## AcBr2H (P6_3/mmc, No. 194)
ML-r2SCAN+rVV10 results
isotope-pure κ_ph at T = 300 K, averaged over directions (BTE, r2SCAN): 5.3 W m-1 K-1

## PtTe2/1L-WSSe (S side down) contact
ML-r2SCAN+rVV10 with HSE06 band edges results
remark: this method failed a lab check
Schottky barrier Φ_n: 0.44 eV

## Ga2AsSb(001) with a HfNi2Si2 overlayer
ML-r2SCAN meta-GGA results
interfacial energy: 1.06 J/m2

## LiRhS2 (P3m1, No. 156)
ML-DD-r2SCANH with spin-orbit coupling results
predicted band-gap energy: 1.86 eV

## Sc3SiZn (Imma, No. 74)
ML-r2SCAN meta-GGA results
formation energy per atom: -0.50 eV atom⁻¹

## amorphous Ge54Sb46 oxide
ML-r2SCAN+rVV10 results
remark: a learned potential made the glass
formation energy per atom (E_form): -1.56 eV atom⁻¹

## CsS3TbZn (Cmcm, No. 63), Cs-on-Tb antisite (Cs_Tb), under the most favorable growth conditions for the defect
ML-r2SCAN+rVV10 with HSE06 band edges results
remark: further charges may be stable
defect formation energy with E_F halfway between the VBM and CBM: 2.00 eV

## CoPS4·H2S (C2/c)
ML-r2SCAN meta-GGA results
m_h*: 2.06 mₑ

## F4MoO2Rb2(1 0 1) surface (I4/mmm, No. 139)
ML-r2SCAN+rVV10 results
VBM depth below vacuum: 6.61 eV

## monolayer GeSe on W(111)
ML-r2SCAN+rVV10 results
W_ad (unrelaxed): 4.71 J/m2

## 4H-SiC(0001) with a VRh3 overlayer
ML-r2SCAN with HSE06 band edges results
remark: this method failed a lab check
Schottky barrier Φ_n: 1.77 eV

## Sr6Mn9Al3Se15S8 (P-6)
ML-DFT (PBEsol) results
ρ(300 K): 224 μΩ·cm

## amorphous As33Si62Te5
ML-HSE06 hybrid DFT results
remark: a learned potential made the glass
predicted band gap excluding tail states: 1.90 eV

## ScTi5In5Pb2 (R3)
ML-PBEsol + spin-orbit coupling results
ρ(300 K): 111 μΩ·cm

## amorphous Al37.6B3.5Zr3.1O31.2N24.5
ML-r2SCAN meta-GGA results
remark: a learned potential made the glass
total dielectric constant (electronic + ionic): 10.1

## SrAcNi (Pmmn), (013) surface
ML-r2SCAN meta-GGA results
work function Φ: 2.57 eV